Ac1 Ba1 Cr1 O4 (I4mm, #107) was studied in ML-r2SCAN+U, where its vib. free energy (600 K) equals -86 meV per atom.